BiRuF7 (#229) | ML-r²SCAN+rVV10 | G: 23.1 GPa
Sc4Ti8In6N3 (#216) | ML-r²SCAN+rVV10 | G: 67 GPa
TbZn12Co21AgSe4 (#143) | ML-DFT (PBEsol) | G: 44.5 GPa
HfTa4C3 (#166) | ML-r2SCAN meta-GGA | G: 164 GPa